ML estimates for known or invented materials (not first-principles results)

formula, functional, mass density ρm [g cm⁻³]
amorphous Ge73Al27 oxynitride with 7% N, an ML model of a learned potential, 3.3
Si0.96Ta0.04O1.01N0.67 glass, an ML model of a learned potential, 2.9
S46Sb25Ge17Ga12 glass, an ML model of a learned potential, 4.2
"SiO2-Y2O3-TiO2-Sc2O3 glass (21.8 mol% TiO2, 15.2 mol% Y2O3 and 6.1 mol% Sc2O3, balance SiO2)", an ML model of a learned potential, 3.5
Ge50Se36Si14 glass, an ML model of a learned potential, 4.3
amorphous Sb8Si12Ge3Te72S5, an ML model of a learned potential, 5.1
S74Ga17Ge5Sb4 glass, an ML model of a learned potential, 2.8
Ge53Se43As4 glass, an ML model of a learned potential, 4.7
"SrO-SiO2-Al2O3 glass (41.1 mol% SiO2 and 11.1 mol% Al2O3, balance SrO)", an ML model of a learned potential, 3.5
Ge0.25Te0.75 glass, an ML model of a learned potential, 5.3
Si0.61Mg0.26La0.13O0.86N0.55 glass, an ML model of a learned potential, 3.4
"SiO2-Al2O3-Y2O3 glass (29.2 mol% Al2O3 and 9.7 mol% Y2O3, balance SiO2)", an ML model of a learned potential, 2.9
"SiO2-Sc2O3-TiO2 glass (19.8 mol% Sc2O3 and 8.4 mol% TiO2, balance SiO2)", an ML model of a learned potential, 2.7
Si0.5Ta0.5O1.9N0.23 glass, an ML model of a learned potential, 4.7
Ta0.61Si0.39O1.2N0.74 glass, an ML model of a learned potential, 5.9
Ge48Se25As18Si9 glass, an ML model of a learned potential, 4.6
Ge67S33 glass, an ML model of a learned potential, 4.1
amorphous Bi35Ge21Sb19Se25, an ML model of a learned potential, 5.7
amorphous Ge24Ga76, an ML model of a learned potential, 4.8
amorphous Si74Sc17La9 oxynitride with 33% N, an ML model of a learned potential, 3.2
amorphous As89Ta11 oxynitride with 28% N, an ML model of a learned potential, 4.5
amorphous Ti48O27Si25 oxide, an ML model of a learned potential, 3.4
"SiO2-Al2O3-TiO2 glass (20.5 mol% Al2O3 and 8.4 mol% TiO2, balance SiO2)", an ML model of a learned potential, 2.4
Si36Te34As22Sb8 glass, an ML model of a learned potential, 4.5